A fitted model's guesses for real and hypothetical materials (not first-principles results).

With ML-r2SCAN+rVV10, we obtain for an Ir(111) coating on AlF₃(10−10) (remark: this method failed a lab check) a work of interfacial separation per unit area of 0.2 J m-2.
With ML-r2SCAN+rVV10, we obtain for ScCl₃ (2L) (remark: this method failed a lab check) a separation work of 0.16 J m-2.
Calculations on the interchange of one Pd atom and one Sb atom in PdSb₂O₄ [C2/m] (charge: 0) with ML-r2SCAN+rVV10 yield a site-exchange energy for two neighboring atoms of 2.3 eV.
With ML-r2SCAN+U, we obtain for Mg₂Mn₃CoBiO₁₁ [C2] a rigidity modulus of 65 GPa.
With ML-r²SCAN, we obtain for Fe₄₉Ta₄B₄₀C₇ glass (remark: a learned potential made the glass) a mass density of 7.4 g cm⁻³.
With ML-HSE, we obtain for Rb₃Ho₂I₉ [R-3c] an ion-clamped dielectric constant of 3.5.
Calculations on a W(110) coating on YVO₄(110) with ML-r2SCAN+rVV10 (remark: this method failed a lab check) yield a work of interfacial separation per unit area of 1.7 J m-2.
With ML-HSE, we obtain for amorphous Si55Mg45 oxynitride with 28% N (remark: a learned potential made the glass) a predicted energy gap including band tails of 4.3 eV.
Calculations on zirconium vacancy diffusion in ZrO(OH)₂ [P2₁/c] (ion charge: 2, path: the easiest) with ML-r2SCAN on a learned potential's paths yield a diffusion barrier of 2.9 eV.
With ML-r²SCAN, we obtain for Cu₃Ti₂Ta₂O₁₂ [C2/m] a hole effective mass mh* of 3.0 mₑ.
Calculations on 67.4SiO₂·23.9CaO·8.7Y₂O₃ glass with ML-r²SCAN (remark: a learned potential made the glass) yield a dielectric constant κ (static) of 8.
With ML-r²SCAN, we obtain for Ra₂InNbO₆(112) [P2₁/c] a surface energy of 1.2 J m-2.
With ML-r2SCAN+rVV10, we obtain for the interchange of one Rh atom and one Te atom in Rh₃Te₄ [R-3m] (charge: 0) a site-exchange energy for two neighboring atoms of 3.2 eV.
With an ML model of a dielectric-dependent hybrid + SOC, we obtain for the junction between LaAl₀.₇₅Y₀.₂₅O₃ and AgTaO₃ on SrTiO₃(001) (remark: this method failed a lab check) a valence-band edge of LaAl₀.₇₅Y₀.₂₅O₃ above that of AgTaO₃ of -0.7 eV.
With ML-HSE, we obtain for an interstitial hydrogen atom (Hᵢ) in Ba₃ZnNb₂O₉ [P-3m1] (remark: further charges may be stable) a charge-state transition level (0/-1) referenced to the VBM of 4.1 eV.
Calculations on Pnma Co₂Si(100) on Cm ScAl₃N₄(010) [wurtzite (11-20)] with ML-r2SCAN+rVV10 with HSE06 band edges (remark: this method failed a lab check) yield an n-type Schottky barrier height of 2.5 eV.